Estimated by a model fitted to DFT

- α-quartz SiO2 (P3221), interstitial Cr next to interstitial F: ML-estimated HSE (remark: shallow levels aren't counted) ε(0/1+) − Ev 3.84 eV
- antiferrodistortive SrTiO3, Cr_i-In_Ti: surrogate HSE (remark: shallow levels aren't counted) ε(2+/3+) − Ev 0.37 eV